## Ga(010)/1L-GeSe
ML-r2SCAN+rVV10 with HSE06 band edges results
remark: this method failed a lab check
electron barrier: 0.9 eV

## Ag(100)/1L-ZrS2
ML-r2SCAN+rVV10 with HSE06 band edges results
remark: this method failed a lab check
electron barrier: 0.3 eV

## monolayer Sb2Te3 on Cd(0001)
ML-r2SCAN+rVV10 with HSE06 band edges results
remark: this method failed a lab check
electron barrier: -0.3 eV

## monolayer PtS2 on Sn(101)
ML-r2SCAN+rVV10 with HSE06 band edges results
remark: this method failed a lab check
electron barrier: 0.8 eV

## NbN(100)/1L-WS2
ML-r2SCAN+rVV10 with HSE06 band edges results
remark: this method failed a lab check
electron barrier: 0.2 eV

## Sb(01-12)/1L-SnSe2
ML-r2SCAN+rVV10 with HSE06 band edges results
remark: this method failed a lab check
electron barrier: 0.1 eV

## TiC(100)/1L-GaTe
ML-r2SCAN+rVV10 with HSE06 band edges results
remark: this method failed a lab check
electron barrier: 0.9 eV

## monolayer Sb2Te3 on Sb(0001)
ML-r2SCAN+rVV10 with HSE06 band edges results
remark: this method failed a lab check
electron barrier: -0.2 eV

## Mo(110)/1L-SnO
ML-r2SCAN+rVV10 with HSE06 band edges results
remark: this method failed a lab check
electron barrier: 1.8 eV

## Au(111)/1L-SnSe
ML-r2SCAN+rVV10 with HSE06 band edges results
remark: this method failed a lab check
electron barrier: 1.0 eV

## Co(10-10)/1L-ZrSe3
ML-r2SCAN+rVV10 with HSE06 band edges results
remark: this method failed a lab check
electron barrier: 0.2 eV

## VN(100)/1L-PdS2
ML-r2SCAN+rVV10 with HSE06 band edges results
remark: this method failed a lab check
electron barrier: 0.4 eV

## ZrSiS/1L-InSe
ML-r2SCAN+rVV10 with HSE06 band edges results
remark: this method failed a lab check
electron barrier: 0.7 eV

## monolayer BiOCl on Tl(0001)
ML-r2SCAN+rVV10 with HSE06 band edges results
remark: this method failed a lab check
electron barrier: -0.4 eV

## monolayer Sb2Te3 on Y(0001)
ML-r2SCAN+rVV10 with HSE06 band edges results
remark: this method failed a lab check
electron barrier: -0.1 eV

## AuIn2(111)/1L-antimonene
ML-r2SCAN+rVV10 with HSE06 band edges results
remark: this method failed a lab check
electron barrier: 0.7 eV

## monolayer h-BN on Ag(110)
ML-r2SCAN+rVV10 with HSE06 band edges results
remark: this method failed a lab check
electron barrier: 2.3 eV

## monolayer SnS on Rh(111)
ML-r2SCAN+rVV10 with HSE06 band edges results
remark: this method failed a lab check
electron barrier: 0.8 eV

## NbN(100)/1L-ZrS2
ML-r2SCAN+rVV10 with HSE06 band edges results
remark: this method failed a lab check
electron barrier: 0.3 eV

## HfSiS/1L-MoSSe (Se side down)
ML-r2SCAN+rVV10 with HSE06 band edges results
remark: this method failed a lab check
electron barrier: 1.2 eV

## Ag(100)/1L-WSSe (Se side down)
ML-r2SCAN+rVV10 with HSE06 band edges results
remark: this method failed a lab check
electron barrier: 0.8 eV

## TaSe2/1L-PtTe2
ML-r2SCAN+rVV10 with HSE06 band edges results
remark: this method failed a lab check
electron barrier: 1.0 eV

## monolayer WSi2N4 on Pb(100)
ML-r2SCAN+rVV10 with HSE06 band edges results
remark: this method failed a lab check
electron barrier: 0.8 eV

## monolayer GaS on Al(111)
ML-r2SCAN+rVV10 with HSE06 band edges results
remark: this method failed a lab check
electron barrier: 0.6 eV

## Cu(111)/1L-MoS2
ML-r2SCAN+rVV10 with HSE06 band edges results
remark: this method failed a lab check
electron barrier: 0.5 eV

## Fe(110)/1L-ZrSe2
ML-r2SCAN+rVV10 with HSE06 band edges results
remark: this method failed a lab check
electron barrier: 0.3 eV

## monolayer WSe2 on HfN(100)
ML-r2SCAN+rVV10 with HSE06 band edges results
remark: this method failed a lab check
electron barrier: 0.4 eV

## 1T-TaS2/1L-HfSe2
ML-r2SCAN+rVV10 with HSE06 band edges results
remark: this method failed a lab check
electron barrier: 0.5 eV

## Ag(100)/1L-α-In2Se3 (octahedral In down)
ML-r2SCAN+rVV10 with HSE06 band edges results
remark: this method failed a lab check
electron barrier: -0.5 eV

## TiN(110)/1L-GaTe
ML-r2SCAN+rVV10 with HSE06 band edges results
remark: this method failed a lab check
electron barrier: 0.4 eV

## TaN(100)/1L-Sb2Te3
ML-r2SCAN+rVV10 with HSE06 band edges results
remark: this method failed a lab check
electron barrier: -0.4 eV

## monolayer ZrNCl on Ta(100)
ML-r2SCAN+rVV10 with HSE06 band edges results
remark: this method failed a lab check
electron barrier: -0.2 eV